Estimates, from a fitted model

# ML-estimated Young's modulus [gigapascals]; ML-estimated volume per atom [Å³]; ML-estimated Debye temperature Θ_D [kelvins]; ML-estimated highest optical phonon frequency [cm⁻¹]; ML-estimated nanoindentation hardness [GPa]
Ti0.9In0.1 = 130 17.89 372 280 4.23
Ta₂C₀.₆₄₅N₀.₂₁₅ = 350 13.90 383 710 11.5
La₀.₈Yb₀.₂ = 35 38.7 138 120 0.442
Ti₀.₆₆Ta₀.₃₃V₀.₀₀₈₅Hf₀.₀₀₁₅N = 440 9.92 627 610 21.7
monoclinic CrS₃ (C2/m) = 90 17.48 371 510 4.45
cubic FeRh₀.₉₆W₀.₀₄ (Pm-3m) = 190 13.40 357 230 2.98
Ta₂Ti = 110 18.02 210 240 3.63
YbMn₄Al₈ = 170 15.43 472 390 6.9